Approximate values from a learned model (not simulated directly)

Crystal	Space group	System	Method	Remark	Result
Tl2InCr2HfSe8	C2/m	-	ML-r²SCAN	-	plasma energy 1.22 eV
Re/AlGaSb2(001) Schottky junction	-	-	ML-r²SCAN	-	energy per unit interface area 1.34 J m⁻²
Ce2Th4Sb3Se4O2	Fmm2	-	ML-r²SCAN	-	B0 82 GPa
platinum	Fm-3m	dilute Ni impurity	ML-r²SCAN	-	ΔH_sol (elemental solute reference) -0.39 eV
Co3In3P4	P21	-	ML-r²SCAN+rVV10	-	predicted E_gap 0.00 eV
Ag(111)/β-gallia-structured Ga2O3(010) stack	-	-	ML-r²SCAN+rVV10	this method failed a lab check	work of interfacial separation per unit area 1.25 J m⁻²
amorphous Na57.3Hf5O35.8N1.9	-	-	ML-r²SCAN	a learned potential made the glass	static relative permittivity 9.6
bcc Ta(110) on hexagonal Re(10-10)	-	-	ML-r²SCAN+rVV10	this method failed a lab check	interface separation energy 5.77 J m⁻²
CrTc2N2	P63/mmc	-	ML-r²SCAN	-	formation energy from the elements -0.36 eV atom⁻¹
(0001) barium arsenate surface	R-3m	-	ML-r²SCAN+rVV10	-	specific surface energy 0.67 J m⁻²
orthorhombic Ag3Sn(100) on tetragonal TeO2(101)	-	-	ML-r²SCAN+rVV10	this method failed a lab check	interface separation energy 0.55 J m⁻²
(510) LaMg11Hg surface	C2/m	-	ML-RPBE	-	E_vac − EF 3.58 eV
orthorhombic TiGe2(010) on tetragonal CuAlS2(110)	-	-	ML-r²SCAN+rVV10	this method failed a lab check	interface separation energy 0.99 J m⁻²
K2Ni2TeO6	C2/m	-	ML-r²SCAN+U	-	predicted E_gap 3.16 eV
(0001) Sr2Zn2O2TeS surface	P3m1	-	ML-r²SCAN	-	specific surface energy 0.61 J m⁻²
Sm2Fe5Mg2	R-3m	(10-14) surface	ML-r²SCAN	-	E_vac − EF 3.23 eV
YNbCo2Sb2	Pmn21	-	ML-r²SCAN and r²SCAN+rVV10	-	static k value 26.9
BaZnS2	Pnma	P on S's site	an ML model of the study of a defect (r²SCAN, against HSE06's band edges)	further charges may be stable	energy of formation of the defect with the Fermi energy at the gap centre, in the growth limit that favours it 1.00 eV
Sr14H10ClN3O4	P-1	-	ML-r²SCAN+rVV10	-	hole mass 13.3 m₀
RaUP2S8	P3m1	-	ML-r²SCAN+rVV10	-	CBM effective mass 15.0 m₀
amorphous Zr29Y28Sc24Cu19 oxide	-	-	ML-r²SCAN	a learned potential made the glass	static relative permittivity 20.6
YNi3 on AlN(10-10)	-	-	ML-r²SCAN with HSE06 band edges	this method failed a lab check	n-type barrier height 2.83 eV
LaFe3PdMo	P-1	-	ML-r²SCAN	-	plasma energy 2.15 eV
Al0.8125In0.1875Sb/Al0.5625In0.4375Sb heterojunction, (001) orientation, at the in-plane lattice constant of In0.375Ga0.625P	-	-	ML-HSE06 with spin–orbit coupling	this method failed a lab check	electron barrier from the first layer into the second layer 0.03 eV